ML-r²SCAN+rVV10 predicts that the lanthanum aluminate (11$\bar{2}$0) (rhombohedral perovskite type)/cobalt aluminide (110) interface (remark: this method failed a lab check) has a W$_{sep}$ of 1.40 J/m2.
ML-r²SCAN+rVV10 gives a-Hf$_{0.6}$Zr$_{0.23}$Ta$_{0.13}$Si$_{0.04}$O$_{2.06}$ (remark: a learned potential made the glass) a gravimetric density of 8.13 g/cm3.
ML-r²SCAN+U gives rhombohedral Cd$_{3}$Ge$_{2}$O$_{8}$ [R$\bar{3}$m] a CBM effective mass of 0.38 m0.
ML-r²SCAN with HSE06 band edges predicts that nitinol/silicon(110), with Ga segregated at the interface (remark: this method failed a lab check) has a φ$_{Bn}$ of 0.42 eV.
ML-r2SCAN meta-GGA predicts that the (11$\bar{2}$0) facet of rhombohedral Ta$_{4}$Ag$_{2}$O$_{11}$ [R$\bar{3}$c] has an E$_{surf}$ of 1.17 J/m2.
ML-HSE06 hybrid DFT predicts that cubic CuRbSeF$_{6}$ [F$\bar{4}$3m] has a formation enthalpy of -1.86 eV atom⁻¹.
ML-r2SCAN meta-GGA gives Y4GeTe4 [I4/m] an estimated energy band gap of 0.00 eV.
ML-r²SCAN+rVV10 predicts that the (10$\bar{1}$1) facet of rhombohedral Bi$_{3}$Sn [R$\bar{3}$m] has a work function of 4.21 eV.
ML-r²SCAN+rVV10 predicts that amorphous Hf57Ti33Si10 oxide (remark: a learned potential made the glass) has a modulus of elasticity in tension of 131 GPa.
ML-HSE06 hybrid DFT gives orthorhombic PdNi$_{5}$Ge$_{6}$ [Immm] an estimated energy band gap of 0.00 eV.
ML-r2SCAN meta-GGA gives cubic RuNiMnSi [F$\bar{4}$3m] an average linear thermal expansion coefficient at 300 K of 9.2 10⁻⁶/K.
ML-r²SCAN with HSE06 band edges gives a Se$_{\mathrm{Zn}}$ center in tetragonal ordered Cd$_{0.5}$Zn$_{0.5}$Se [P$\bar{4}$m2] (defect formation energy minimized over growth conditions) (remark: further charges may be stable) a defect formation enthalpy with the Fermi energy at midgap of 1.50 eV.
ML-r²SCAN+rVV10 with HSE06 band edges gives P-43m Cu3TaS4(100) on I-4 Cu2ZnSnS4(001), fit 2 a hole barrier from Cu$_{3}$TaS$_{4}$ into Cu$_{2}$ZnSnS$_{4}$ of -1.14 eV.
ML-r2SCAN meta-GGA predicts that tetragonal Ru$_{3}$V$_{2}$Sc [P4/mmm] has a ħω_p of 3.62 eV.
ML-HSE06 hybrid DFT gives a Va$_{\mathrm{N}}$ center in monoclinic Mg$_{2}$Si$_{2}$N$_{3}$P [C2] (remark: further charges may be stable) a transition level ε(+/0) measured from the VBM of 2.66 eV.
ML-r²SCAN+rVV10 gives the germanium dioxide (110) (rutile structure)/palladium(001) interface (remark: this method failed a lab check) a W$_{sep}$ of 1.39 J/m2.
ML-r2SCAN meta-GGA gives NaCaInB2C15 [P2/c] a formation enthalpy of -0.13 eV atom⁻¹.
ML-r²SCAN+rVV10 with HSE06 band edges gives interstitial Au in Mg2ZnTe3 [Cc] (in the growth that favours it most) (remark: further charges may be stable) a defect formation enthalpy with the Fermi energy at midgap of 1.51 eV.
ML-r²SCAN+rVV10 predicts that rhombohedral Mo$_{6}$SnMg$_{3}$O$_{16}$ [R$\bar{3}$m] has an incompressibility of 152 GPa.
ML-r²SCAN+U predicts that orthorhombic Cu$_{2}$Ce$_{7}$O$_{16}$ [Fddd] has an incompressibility of 173 GPa.
ML-r2SCAN meta-GGA predicts that Sc3AlSe6 [Cmc21] has a shear elastic modulus of 29.1 GPa.
ML-r²SCAN+rVV10 with HSE06 band edges gives HfSiS/single-layer zirconium trisulfide (remark: this method failed a lab check) a φ$_{Bn}$ of 0.19 eV.
ML-r2SCAN meta-GGA gives Ni2Si on ZnO(10-10) an interface energy of 1.23 J/m2.
ML-r2SCAN meta-GGA gives the C–N antisite pair in hexagonal Al$_{5}$C$_{3}$N [P6$_{3}$mc] (charge: 0) a defect formation energy E$_{form}$ of a closely spaced antisite pair of -0.87 eV.
ML-r2SCAN meta-GGA gives LiTa2H6 [Immm] an estimated energy band gap of 0.00 eV.
ML-r2SCAN meta-GGA predicts that hexagonal Bi$_{7}$Cs$_{3}$O$_{9}$Te$_{3}$ [P6$_{3}$cm] (at 300 kelvin) has a monoisotopic lattice thermal conductivity of 0.55 W/(m·K).
ML-r2SCAN meta-GGA predicts that SiNH [Pmn21] has a hole eff. mass of 1.42 m0.
ML-r2SCAN meta-GGA predicts that monoclinic GaInTl$_{2}$O$_{6}$ [Cc] has a shear elastic modulus of 48.7 GPa.
ML-r2SCAN meta-GGA predicts that Zn on amorphous Al2O3 with 2 O/nm² between them (remark: a learned potential made the glass; this method failed a lab check) has an effective work function of 4.42 eV.
ML-r²SCAN+rVV10 predicts that tetragonal Ba$_{2}$Nb$_{5}$O$_{9}$(001) on top of tetragonal Hf$_{2}$Ge(211), fit 2 (remark: this method failed a lab check) has a W$_{sep}$ of 1.93 J/m2.
ML-DFT (PBEsol) gives the (20$\bar{2}$1) facet of hexagonal Nb$_{4}$GeC$_{2}$P [P$\bar{6}$m2] a work function of 4.02 eV.
ML-r2SCAN meta-GGA predicts that orthorhombic Au$_{10}$Ag$_{2}$Ca$_{21}$Pd$_{3}$ [Pmmm] has an incompressibility of 41.9 GPa.